Rough figures, taken from calculations and perturbed at random

Calculations on Mg on Al's site next to Mg on Al's site in alpha-Al2O3 (space group R-3c) with approximate HSE06 (remark: the host may rearrange around Mg_Al–Mg_Al(+2)) yield a double donor level (+2/+1) above Ev of -0.05 eV.

With approximate HSE06, we obtain for the silicon–vacancy complex (Si_Al–V_N) in AlN a double donor level (+2/+1) above Ev of 3.28 eV.

With approximate HSE06, we obtain for Be on Ga's site next to Mg on Ga's site in beta-Ga2O3 (space group C2/m) (remark: the host may rearrange around Be_Ga–Mg_Ga(+1)) a donor level (+1/0) above Ev of 0.15 eV.

With approximate HSE06, we obtain for the tungsten–oxygen complex (W_In–O_i) in InGaZnO4 (space group P2/m) (ordered arrangement of the alloy atoms) a transition level (+3/+1) above Ev of 1.62 eV.